Machine-learning estimates, not calculations

P3221 SiO2(10-11) on Pn-3m Ag2O(100)
functional: estimated r²SCAN+rVV10
work of separation (WoS): 1.91 J/m^2

Mo$_2$N (100) [I4$_1$/amd] on top of YGe (010) [Cmcm]
functional: estimated r²SCAN+rVV10
work of separation (WoS): 3.12 J/m^2

SmRh (110) [Pm$\bar{3}$m] on top of RbHoS$_2$ (0001) [R$\bar{3}$m]
functional: estimated r²SCAN+rVV10
remark: this method failed a lab check: work of separation
work of separation (WoS): 0.56 J/m^2

ErMg (110) [Pm$\bar{3}$m] on top of CaSnF$_6$ (01$\bar{1}$2) [R$\bar{3}$]
functional: estimated r²SCAN+rVV10
remark: this method failed a lab check: work of separation
work of separation (WoS): 3.83 J/m^2